Estimates, from a fitted model

For each compound: ML-estimated elastic constant C44 [GPa]; ML-estimated modulus of elasticity [GPa]; ML-estimated compression modulus [gigapascals]
AgSi 40.5, 103, 92
Al0.93Au0.07 [Fm-3m] 40.8, 107, 82
SmNiAg4Ge2 42.6, 92, 97
CeTl2 31.0, 62, 54
Zr(TeO4)2 100, 200, 128
Ge0.93Ti0.07O2 55, 138, 97
Tm0.8Dy0.2 28.3, 69, 43.7
RuCr2TiC2 139, 351, 275